Machine-learning estimates, not calculations

We ran surrogate r2SCAN+rVV10 on ZnRh$_2$O$_4$(100) [Fd$\bar{3}$m] deposited on MnO(100) [Fm$\bar{3}$m] and found that its interface separation energy is 1.79 J m-2.

When Ni$_3$P(101) [I$\bar{4}$] deposited on AlTaO$_4$(010) [Pbcn] is calculated with surrogate r2SCAN+rVV10 (remark: this method failed a lab check: work of separation), the interface separation energy is 1.26 J m-2.

When LaH$_2$(111) [Fm$\bar{3}$m] deposited on NbAs(001) [I4$_1$md] is calculated with surrogate r2SCAN+rVV10, the interface separation energy is 2.71 J m-2.

When Cu(111) [Fm$\bar{3}$m] deposited on NaBr(100) [Fm$\bar{3}$m] is calculated with surrogate r2SCAN+rVV10 (remark: this method failed a lab check: work of separation), the interface separation energy is 0.36 J m-2.